Surrogate-model predictions

Q: What does ML-HSE06 give for Sc occupying one Zr site as a nearest neighbour of a single W atom replacing Zr in monoclinic ZrO2 (remark: shallow levels aren't counted)?
A: The charge transition level (+2/+1) below the conduction band minimum is 4.96 eV.

Q: What does ML-predicted HSE06 give for Be migration by the vacancy mechanism in ZnTe (F-43m) (zinc-blende, on Zn's site, paired with a vacancy of Zn, charge -2)?
A: The migration energy is 1.51 eV.

Task: estimate the estimated HSE06 result for S substituting for Ge and a single O interstitial side by side in germanium.
Answer: defect-pair binding energy for S_Ge(+1) + O_i(0) → S_Ge–O_i(+1) 0.47 eV

Task: estimate the ML-HSE06 result for the 1NN complex of substitutional Sn on the Si site with As occupying one Si site in 4H-SiC.
Answer: Fermi-level-dependent binding energy at the valence band's top -0.03 eV

Q: What does estimated HSE06 give for Ag occupying one W site directly beside the Sn_W substitutional defect in tungstenite (WS2) (P63/mmc) (remark: shallow levels aren't counted)?
A: The -1/-2 thermodynamic level (from VBM) is 0.73 eV.

Q: What does estimated HSE06 give for the nearest-neighbour pair of Cl on the O sublattice and Ta substituting for Al in α-Al2O3 (R-3c) (remark: shallow levels aren't counted)?
A: The thermodynamic charge transition level (0/-1) from the valence band is 6.83 eV.

Task: estimate the estimated HSE06 result for Cd on Y's site next to a vacancy of O in cubic Y2O3 (Ia-3).
Answer: binding energy for all-neutral constituents 4.13 eV

Q: What does surrogate HSE06 give for Sc occupying one Ga site as a nearest neighbour of the As_Ga substitutional defect in wurtzite GaN?
A: The binding energy (positive if they attract) (between neutral defects) is 0.25 eV.